According to ML-r2SCAN+U, Ba8Nb4TlFe3O24 (C2/m, #12) (remark: without LO-TO splitting) has a top zone-centre optical mode of 812 1/cm.
According to ML-r²SCAN, KAgSO4 (P31c, #159) (remark: without LO-TO splitting) has a top zone-centre optical mode of 1157 1/cm.
At the ML-r²SCAN level, apatite-type Sr5V3O12F (remark: without LO-TO splitting) shows a top zone-centre optical mode of 912 1/cm.
At the ML-r2SCAN+rVV10 level, Sn2Sc6BCl17 (I4/m, #87) (remark: without LO-TO splitting) shows a top zone-centre optical mode of 640 1/cm.
At the ML-r2SCANh level, NaTiTaO5 (Pnma, #62) (remark: without LO-TO splitting) shows a top zone-centre optical mode of 999 1/cm.
According to ML-r2SCAN+U, Co2Sb2O7 (Fd-3m, #227) (remark: without LO-TO splitting) has a top zone-centre optical mode of 814 1/cm.
At the ML-r²SCAN level, Sr10(PO4)6Se (P-3, #147) (remark: without LO-TO splitting) shows a top zone-centre optical mode of 1122 1/cm.
At the ML-r²SCAN level, NdVBi4PdO11 (P-1, #2) (remark: without LO-TO splitting) shows a top zone-centre optical mode of 778 1/cm.
At the ML-r²SCAN level, Sr3CrO6 (Cmc21, #36) (remark: without LO-TO splitting) shows a top zone-centre optical mode of 914 1/cm.
According to ML-r2SCAN+rVV10, Rb7O2Br3 (I4/mmm, #139) (remark: without LO-TO splitting) has a top zone-centre optical mode of 292 1/cm.
According to ML-r2SCAN+U, Ge2ON2 (Pmma, #51) (remark: without LO-TO splitting) has a top zone-centre optical mode of 963 1/cm.
At the ML-r²SCAN level, La3Y3Si8Pd8 (Immm, #71) (remark: without LO-TO splitting) shows a top zone-centre optical mode of 373 1/cm.
According to ML-r2SCAN+U, La3BeAlS7 (P63, #173) (remark: without LO-TO splitting) has a top zone-centre optical mode of 535 1/cm.
At the ML-r²SCAN level, LiClO4 (Pnma, #62) (remark: without LO-TO splitting) shows a top zone-centre optical mode of 1195 1/cm.
According to ML-HSEsol, Na4Sc3Ga7As12 (P-6c2) (remark: without LO-TO splitting) has a top zone-centre optical mode of 309 1/cm.
According to ML-r²SCAN, LiZn(CO3)F (P-6c2) (remark: without LO-TO splitting) has a top zone-centre optical mode of 1521 1/cm.
At the ML-PBEsol+U level, ZnFeF4 (Cmc21, #36) (remark: without LO-TO splitting) shows a top zone-centre optical mode of 496 1/cm.
According to ML-r²SCAN, Zn2AuSbO6 (P-1, #2) (remark: without LO-TO splitting) has a top zone-centre optical mode of 728 1/cm.
At the ML-r²SCAN level, UAgHgTeS6 (Pmm2, #25) (remark: without LO-TO splitting) shows a top zone-centre optical mode of 396 1/cm.
At the ML-r2SCAN0 level, Hf9Al16Si2O46 (P21/m) (remark: without LO-TO splitting) shows a top zone-centre optical mode of 1030 1/cm.
According to ML-r²SCAN, SbO2 (I41/a, #88) (remark: without LO-TO splitting) has a top zone-centre optical mode of 777 1/cm.
According to ML-r2SCAN+rVV10, CoBiSb (Pmn21, #31) (remark: without LO-TO splitting) has a top zone-centre optical mode of 238 1/cm.
According to ML-r²SCAN, Ba6Co(CN2)2N3 (P21212, #18) (remark: without LO-TO splitting) has a top zone-centre optical mode of 2008 1/cm.
At the ML-r²SCAN level, Na2ScInO4 (P-3m1, #164) (remark: without LO-TO splitting) shows a top zone-centre optical mode of 580 1/cm.